Estimates for ideal, clean interfaces

compound; functional; remark; separation work [J/m2]
CsCl-type PrHg(100) on top of C15 YRh₂(100); estimated r2SCAN+rVV10; -; 3.61
antifluorite Mg₂Si(110) on top of cubic Li₃Sb(100); estimated r2SCAN+rVV10; -; 0.96
C15 ZrW₂(110) on top of orthorhombic ZrPtGe(100); estimated r2SCAN+rVV10; -; 4.33
Fm-3m Ag(111) on Cmcm InBr(010); estimated r2SCAN+rVV10; this method failed a lab check: work of separation; 0.68
cubic LaPb₃(100) on top of monoclinic Ba₃As₁₄(010); estimated r2SCAN+rVV10; this method failed a lab check: work of separation; 0.84
tetragonal Ba₂Nb₅O₉(001) on top of hcp Os(10-10); estimated r2SCAN+rVV10; -; 2.61
monoclinic TiO(001) on top of fcc Al(111); estimated r2SCAN+rVV10; -; 1.92
R-3c NdAlO3(01-12) on Pna21 CdP2(100); estimated r2SCAN+rVV10; -; 1.32
tetragonal PdHg(101) on top of tetragonal Nb₅Si₃(100); estimated r2SCAN+rVV10; -; 2.94
hexagonal La₁₀Si₈O₃(10-10) on top of CsCl-type TbZn(100); estimated r2SCAN+rVV10; -; 2.12
Pm-3m HoRh(111) on P-3m1 Tm2O2S(0001); estimated r2SCAN+rVV10; this method failed a lab check: work of separation; 1.83
P63/mmc BN(0001) on I4/mmm Na4OI2(001); estimated r2SCAN+rVV10; -; 0.2